Surrogate-model predictions

1. monoclinic HfO2, tungsten–carbon complex (W_Hf–C_Hf): ML-predicted HSE06 (remark: shallow levels aren't counted) (2-/1-) charge transition level above the VBM 4.28 eV